Approximate values from a learned model (not calculations)

[ML-r²SCAN] LiBH4 (lithium tetrahydridoborate) (P42/nmc): frequency of the highest phonon mode = 2595 cm-1
[ML-r²SCAN] Mn2PtSr2O8 (C2/m): frequency of the highest phonon mode = 699 cm-1
[ML-r²SCAN] ZrCoZn (P-62m): frequency of the highest phonon mode = 266 cm-1
[ML-r²SCAN] PtCaGe2 (Cmcm): frequency of the highest phonon mode = 247 cm-1
[ML-r²SCAN] AlMgAgF6 (P-31c): frequency of the highest phonon mode = 676 cm-1
[ML-r²SCAN] GdBr3O6 (C2/c): frequency of the highest phonon mode = 842 cm-1
[ML-r2SCAN+rVV10] Cr3Cu16Te16Mo (I-42m): frequency of the highest phonon mode = 261 cm-1
[ML-r2SCAN+rVV10] AlY4AgSe8 (P-42m): frequency of the highest phonon mode = 385 cm-1
[ML-r²SCAN] Rh2LaSi2 (I4/mmm): frequency of the highest phonon mode = 376 cm-1
[ML-r²SCAN] Ga2Mg4GeSe7S (P63/mmc): frequency of the highest phonon mode = 353 cm-1
[ML-r2SCAN+U] Cd3Cr2Ba4F20 (P21): frequency of the highest phonon mode = 587 cm-1
[ML-r²SCAN] C8H7N3OS (P21/c): frequency of the highest phonon mode = 3319 cm-1
[ML-r²SCAN] FeNa3TeSe2 (P21/c): frequency of the highest phonon mode = 285 cm-1
[ML-r2SCAN+rVV10] NbSI2 (P1): frequency of the highest phonon mode = 435 cm-1
[ML-r2SCAN+rVV10] TlBaF5 (Pnma): frequency of the highest phonon mode = 474 cm-1
[ML-r²SCAN] Sc2H3As3O9 (P63/m): frequency of the highest phonon mode = 2834 cm-1